Machine-learning estimates, not calculations

surrogate r2SCAN predicts that interstitial Zn diffusion in Al2O3 (R-3c) (corundum, charge 0) has an energy barrier for diffusion (excluding formation) of 1.48 eV.
estimated HSE06 gives interstitially diffusing Fe, q = 0 in SnO (P4/nmm) (tetragonal) a migration barrier of 0.67 eV.
ML-estimated r2SCAN predicts that the interstitial Mn atom [0] in ZrO2 (P21/c) (monoclinic) has a diffusion barrier of 2.45 eV.